Surrogate-model predictions for real and hypothetical materials (not calculations).

ML-r²SCAN with HSE06 band edges run on cubic KAlO2 in Fd-3m, magnesium substituting for aluminum, Δμ at the growth limit of lowest defect ΔHf (remark: further charges may be stable) finished: formation energy ΔEf with the Fermi level at the center of the bandgap = 0.32 eV
ML-r²SCAN with HSE06 band edges run on orthorhombic ZnSiAsP in I212121, oxygen substituting for arsenic, Δμ at the growth limit of lowest defect ΔHf (remark: further charges may be stable) finished: formation energy ΔEf with the Fermi level at the center of the bandgap = 2.24 eV
ML-r²SCAN+rVV10 with HSE06 band edges run on triclinic BaAg2SnSeS3 in P1, silver-site vacancy, Δμ at the growth limit of lowest defect ΔHf (remark: further charges may be stable) finished: formation energy ΔEf with the Fermi level at the center of the bandgap = -0.40 eV
ML-r²SCAN+rVV10 with HSE06 band edges run on trigonal HfSe2 in P-3m1, selenium-site vacancy, Δμ at the growth limit of lowest defect ΔHf (remark: further charges may be stable) finished: formation energy ΔEf with the Fermi level at the center of the bandgap = 1.15 eV
an ML model of the study of a defect (r²SCAN, against HSE06's band edges) run on HfZrO4 in P-4m2, interstitial Li (remark: further charges may be stable) finished: ΔEf of the defect at midgap under optimal growth conditions for its formation = -0.23 eV
ML-r²SCAN+rVV10 with HSE06 band edges run on rhombohedral Bi2Te2Se in R-3m, nitrogen substituting for tellurium, Δμ at the growth limit of lowest defect ΔHf (remark: further charges may be stable) finished: formation energy ΔEf with the Fermi level at the center of the bandgap = 3.13 eV
ML-r²SCAN with HSE06 band edges run on monoclinic Na23GaAgC12N25 in P21, strontium substituting for silver, Δμ at the growth limit of lowest defect ΔHf (remark: further charges may be stable) finished: formation energy ΔEf with the Fermi level at the center of the bandgap = 1.40 eV
an ML model of the study of a defect (r²SCAN, against HSE06's band edges, with one trapped carrier's self-interaction removed) run on monoclinic Cs3FeO3 in P21/c, lithium substituting for iron (remark: further charges may be stable) finished: ΔEf of the defect at midgap under optimal growth conditions for its formation = 0.76 eV
ML-r²SCAN with HSE06 band edges run on orthorhombic Ca3HfF10 in Cmcm, calcium self-interstitial, Δμ at the growth limit of lowest defect ΔHf (remark: further charges may be stable) finished: formation energy ΔEf with the Fermi level at the center of the bandgap = -1.18 eV
ML-r²SCAN+rVV10 with HSE06 band edges run on cubic Li3TaS4 in P-43m, sulfur-site vacancy, Δμ at the growth limit of lowest defect ΔHf (remark: further charges may be stable) finished: formation energy ΔEf with the Fermi level at the center of the bandgap = 2.70 eV
ML-r²SCAN with HSE06 band edges run on GeO2 in P42/mnm, interstitial Ca, in the growth that favours it most (remark: further charges may be stable) finished: formation energy ΔEf with the Fermi level at the center of the bandgap = 5.83 eV
an ML model of the study of a defect (r²SCAN, against HSE06's band edges) run on orthorhombic Mg3V2O8 in Cmce, aluminum substituting for magnesium (remark: further charges may be stable) finished: ΔEf of the defect at midgap under optimal growth conditions for its formation = -0.22 eV